Learned estimates of DFT results for known or invented materials (not first-principles results):

Formula, Space group, Functional, Total IR intensity [km/mol]
HfZr3In4Cu4S12, Cmcm, ML-r²SCAN, 10938
Ca2Mn2OTe2Br2, I4/mmm, ML-r2SCAN and HSE06, 3485
YN, Fm-3m, ML-r²SCAN, 4462
Ba3In2MoO9, P1, ML-r²SCAN, 16038
La2Hf2O7, Fd-3m, ML-r²SCAN, 11829
Ca4Bi4RuO12, R-3c, ML-r2SCAN and HSE06, 18345
Ca6TeSe2S3, C2/m, ML-r2SCAN+rVV10 and r2SCAN, 4423
KPrSe2, C2/m, ML-r2SCAN+rVV10 and r2SCAN, 893
Ti2Al3Zn2AuN8, P2_1/m, ML-r²SCAN, 20115
H-NdBO3, -, ML-r²SCAN, 4472
CsCrMo2O8, R32, ML-r2SCAN+U and HSE06, 9928
ZnAlSiO4, Imma, ML-r2SCAN+U and HSE06, 5369
RhGaO3, R-3c, ML-r²SCAN, 3061
Sr2BN2Cl, Pnma, ML-r²SCAN, 3963
Sm2Hf2O5S2, I4/mmm, ML-r²SCAN, 11124
Sc10Te4Se6S5, P-1, ML-r²SCAN, 11780
K2Ni3F8, P2_1/c, ML-r2SCAN and HSE06, 2313
Cu2AsPS4, Pmn2_1, ML-r²SCAN, 2092
In2Ge5S9, I4_1md, ML-r2SCAN+rVV10 and r2SCAN, 6315
GaNbF6, P-1, ML-r2SCAN+U and HSE06, 3210
triclinic Cu4O(AsO4)2, -, ML-r2SCAN and HSE06, 8502
KLaMn(CN)6, P-31c, ML-r²SCAN, 9907
HgMnSnF6, P-31c, ML-r2SCAN+U and HSE06, 2449
MgMo5O8, P2_1/c, ML-r2SCAN and HSE06, 12194